Au3Sb (No. 63), (111) facet
functional: ML-r²SCAN
surface formation energy: 0.5 J m⁻²

Li2TmPd2 (No. 139), (103) facet
functional: ML-r²SCAN
surface formation energy: 0.9 J m⁻²